Surrogate-model predictions:

ML-r²SCAN+rVV10 gives fcc Pd(111) on a hexagonal Nb₂AlC(0001) substrate (remark: this method failed a lab check) a work of separation per unit area of 5.6 J/m2. ML-r²SCAN+rVV10 predicts that bilayer ScOBr (remark: this method failed a lab check) has a separation energy per unit area of 0.21 J/m2.